Calculated results with some random noise added

[approximate DFT-HSE06] polar orthorhombic HfO2 [Pca21], Ta_Hf-Sr_Hf (remark: some electrons of Sr_Hf–Ta_Hf(-5) may be the host's own; Sr_Hf–Ta_Hf(-5) may not be converged; some electrons of Ta_Hf(-3) may be the host's own): pair binding energy (Sr_Hf[2-] + Ta_Hf[3-] ⇌ (Sr_Hf-Ta_Hf)[5-], > 0 is attractive) = -0.58 eV
[approximate DFT-HSE06] α-Al2O3, Mg_Al-Mg_Al: pair binding energy (neutral pair from neutral constituents, > 0 is attractive) = 0.3 eV
[approximate DFT-HSE06] alpha-Ge, Li_i-V_Ge (remark: the atom fills the vacancy): pair binding energy (V_Ge[3-] + Li_i[+] ⇌ (V_Ge-Li_i)[2-], > 0 is attractive) = 1.35 eV
[approximate DFT-HSE06] wurtzite ZnO, V_Zn-Ga_Zn: transition level ε(0/+) measured from the VBM = 0.52 eV
[approximate DFT-HSE06] 4H-SiC, V_C-Si_C (remark: Si_C–v_C can rearrange into a lower defect): pair binding energy (Fermi level at the valence band maximum, > 0 is attractive) = 0.59 eV
[approximate DFT-HSE06] monoclinic ZrO2, V_O-F_O (remark: at or just beyond a band edge in HSE06): transition level ε(2-/-) measured from the VBM = 5.05 eV
[approximate DFT-HSE06] ZrSiO4 [I41/amd], H_i-V_O: pair binding energy (V_O[-] + H_i[-] ⇌ (V_O-H_i)[2-], > 0 is attractive) = 1.29 eV
[approximate DFT-HSE06] magnesium oxide MgO [Fm-3m], Na_Mg-N_O: pair binding energy (N_O[+] + Na_Mg[-] ⇌ (N_O-Na_Mg)[0], > 0 is attractive) = 0.76 eV
[approximate DFT-HSE06] InGaZnO4 [P2/m], Sn on In's site next to a vacancy of O, an ordered alloy: pair binding energy (Fermi level in the middle of the gap, > 0 is attractive) = -1.23 eV
[approximate DFT-HSE06] α-quartz GeO2 [P3121], migration of the carbon interstitial, +4 charge state (remark: r2SCAN's barrier changed by +0.40 eV from the smaller supercell to the larger, so it may not be converged in the cell's size; In r2SCAN a form with the displaced host atom further from the guest, or the host further rearranged, lies up to 0.3 eV below the lowest compact form): migration energy (Em) for three-dimensional transport = 1.66 eV
[approximate DFT-HSE06] rhombohedral LaAlO3 [R-3c], Si on Al's site next to Sr on La's site: pair binding energy (Fermi level at the valence band maximum, > 0 is attractive) = -0.23 eV
[approximate DFT-HSE06] cubic Y2O3, V_Y-F_O (remark: the host may rearrange around F_O–v_Y(+2); the host may rearrange around F_O–v_Y(+1)): transition level ε(+/2+) measured from the VBM = 1.05 eV
[approximate DFT-HSE06] alpha-GaN, Si_Ga-C_N: pair binding energy (Fermi level at the conduction band minimum, > 0 is attractive) = 0.96 eV
[approximate DFT-HSE06] zinc-blende BAs [F-43m], migration of the titanium interstitial, +1 charge state, unpaired electrons: 3 (remark: If the spin changes on the way, to 1 unpaired electrons, the barrier in r2SCAN could be as low as 2.75 eV; If the spin changes on the way, to 1 unpaired electrons, the barrier in HSE06 could be as low as 2.76 eV): migration energy (Em) for three-dimensional transport = 3.11 eV
[approximate DFT-r2SCAN] zinc-blende GaAs [F-43m], migration of the zirconium interstitial, +2 charge state, unpaired electrons: 2 (remark: The search reached its limit of time before it had tried every likely hop, so a lower path is likelier than usual; If the spin changes on the way, to 0 unpaired electrons, the barrier in r2SCAN could be as low as 1.20 eV; If the spin changes on the way, to 0 unpaired electrons, the barrier in HSE06 could be as low as 1.32 eV): migration energy (Em) for three-dimensional transport = 1.75 eV
[approximate DFT-HSE06] YOF [R-3m], Zn migration by the interstitial mechanism, rhombohedral, charge 0: migration barrier within the (0 0 1) plane = 1.12 eV
[approximate DFT-HSE06] beta-Ga2O3 [C2/m], N_O-F_O: transition level ε(0/+) measured down from the CBM = 2.55 eV
[approximate DFT-HSE06] ordered Hf0.5Zr0.5O2 [Pc], Ti_Hf-Sr_Hf, an ordered alloy: pair binding energy (Sr_Hf[2-] + Ti_Hf[0] ⇌ (Sr_Hf-Ti_Hf)[2-], > 0 is attractive) = 0.47 eV
[approximate DFT-HSE06] bixbyite In2O3, Mo_In-C_O (remark: a level of C_O–Mo_In may be missing; at or just beyond a band edge in HSE06): transition level ε(0/+) measured down from the CBM = -0.4 eV
[approximate DFT-HSE06] zinc-blende SiGe [F-43m], As on Si's site next to a vacancy of Ge, an ordered alloy (remark: As_Si–v_Ge(-1) can rearrange into a lower defect; v_Ge(-2) can rearrange into a lower defect): pair binding energy (As_Si[+] + V_Ge[2-] ⇌ (As_Si-V_Ge)[-], > 0 is attractive) = 1.9 eV
[approximate DFT-HSE06] cubic Sc2O3 [Ia-3], N on O's site next to a vacancy of O: transition level ε(2+/4+) measured from the VBM = 1.45 eV
[approximate DFT-HSE06] α-quartz SiO2, C_Si-C_O: transition level ε(0/+) measured from the VBM = 3.59 eV
[approximate DFT-HSE06] diamond cubic Si [Fd-3m], H_i-Se_Si: pair binding energy (Se_Si[0] + H_i[+] ⇌ (Se_Si-H_i)[+], > 0 is attractive) = 2 eV
[approximate DFT-HSE06] tetragonal SrTiO3 [I4/mcm], Fe on Ti's site next to a vacancy of O (remark: sensitive to the host's soft mode; the perfect host can distort, which the reference lacks): pair binding energy (Fermi level at the host's own trapped hole's level, > 0 is attractive) = 0.14 eV